Machine-learning estimates, not calculations

ML-predicted HSE06 run on monoclinic HfO2, Na on Hf's site next to Sc on Hf's site finished: binding energy (positive if they attract) (between neutral defects) = 0.9 eV